Estimated by a model fitted to DFT

compound; symmetry; case; functional; migration barrier [eV]
C1 Si1; F-43m; diffusion of interstitial arsenic, 3C, neutral; ML-HSE06 hybrid DFT; 1.74
Se1 Zn1; F-43m; diffusion of interstitial tantalum, zinc-blende, neutral; estimated r2SCAN meta-GGA; 1.21
Si; Fd-3m; diffusion of interstitial nickel, diamond-cubic, +2 charge state; ML-estimated r2SCAN meta-GGA; 0.54